All results below come from a machine-learned surrogate that estimates what the named method would give; none is a calculation or measurement. Some random noise has been added.

For N-terminated TaN(11$\bar{2}$1) (ε-TaN type) coated with Cr(110), with carbon at a dose of 1.3e15 cm^-2 at the boundary (remark: this method has passed no lab check, and failed one on pairs that react), the interfacial work of separation (both surfaces relaxed, impurity retained by the one that binds it more strongly) expected from ML-estimated r2SCAN+rVV10 is about 2.4 J/m2.
For the Sc(0001)/ζ-Fe2N-type W$_2$C(111) boundary decorated with aluminum at a coverage of 0.93 ML (remark: not checked against measurements), we find the ML-estimated DFT-r2SCAN relaxed separation energy per unit area to be 3.4 J/m2.
ML-estimated DFT-r2SCAN relaxed separation energy per unit area for Cu(001)/WC-terminated ζ-Fe2N-type W$_2$C(110) with a sheet density of 1.3e15 phosphorus atoms per cm² between film and substrate (remark: not checked against measurements): 1.8 J/m2.
The ML-estimated DFT-r2SCAN number for the relaxed separation energy per unit area of an interface holding boron at an areal density of 9.3 nm^-2 between In(101) and rock salt-type VC(001) (remark: not checked against measurements) is 0.92 J/m2.
The ML-estimated r2SCAN+rVV10 number for the relaxed interfacial work of separation of an overlayer of Zn(0001) on rhombohedral trifluoride-type AlF$_3$(11$\bar{2}$0) with carbon at an areal density of 3.6 nm^-2 at the buried interface (remark: this method failed a lab check: a work of adhesion's change between two substrates) is 0.14 J/m2.
[ML-estimated DFT-r2SCAN] The film-substrate work of separation (including relaxation, with the impurity remaining on the surface where it is more stable) for the Al$_3$Sc(111)/SiO$_2$(001) (α-cristobalite type) stack with nitrogen at 9.7 atoms per nm² between the layers (remark: not checked against measurements) is 2.9 J/m2.
This section concerns the Al(111)/CrB-type TaB(101) junction incorporating 0.59 ML of fluorine (remark: this method has passed no lab check, and failed one on pairs that react), whose interfacial work of separation (both surfaces relaxed, impurity retained by the one that binds it more strongly) in ML-estimated r2SCAN+rVV10 is about 1.99 J/m2.
System: an overlayer of Ca(111) on Al-terminated 211 MAX-type Ti$_2$AlC(0001) with hydrogen at a coverage of 0.43 ML at the buried interface (remark: not checked against measurements); functional: ML-estimated DFT-r2SCAN; interfacial work of separation: 1.53 J/m2.
For Zr-terminated 211 MAX-type Zr$_2$SnC(0001) covered first with hydrogen at 2.0 atoms per nm² and then with V(110) (remark: not checked against measurements), the ML-estimated DFT-r2SCAN relaxed separation work is 3.6 J/m2.
Using ML-estimated r2SCAN+rVV10, we find that the work of separation for an overlayer of RuAl(110) on rock salt-type VC(110) with 2.8 atoms of chlorine per square nanometre at the buried interface (remark: this method has passed no lab check, and failed one on pairs that react) is about 1.9 J/m2.
With exchange and correlation described by ML-estimated r2SCAN+rVV10, the relaxed separation work for an interface holding 3.0 atoms/nm² of titanium between In(101) and C-terminated tungsten carbide-type WC(0001) (remark: this method has passed no lab check, and failed one on pairs that react) is 2.0 J/m2.
Based on ML-estimated DFT-r2SCAN, the relaxed work of adhesion for an interface holding 2.3 atoms/nm² of nitrogen between Pd(001) and lithiophosphate-type Li$_3$PO$_4$(010) (remark: not checked against measurements) is estimated at about 0.28 J/m2.
ML-estimated DFT-r2SCAN relaxed work of separation (cost per unit area of detaching the film, with the impurity on the more favourable face) for Rh(111) deposited over 10.4 atoms/nm² of sulfur on rock salt-type LiF(001) (remark: not checked against measurements): about 0.1 J/m2.
Q: What is the ML-estimated r2SCAN+rVV10 relaxed work of separation for Cu(001) on HfO$_2$(110) (polar orthorhombic hafnia type) with 3/4 ML of nitrogen between them (remark: this method failed a lab check: a work of adhesion's change between two substrates)? A: 0.35 J/m2.
We report the ML-estimated r2SCAN+rVV10 film-substrate work of separation (including relaxation, with the impurity remaining on the surface where it is more stable) for the Bi(0001)/fluorite-type CoSi$_2$(110) interface after the addition of a sheet density of 3.3e14 hydrogen atoms per cm² (remark: this method has passed no lab check, and failed one on pairs that react) as 1.0 J/m2.
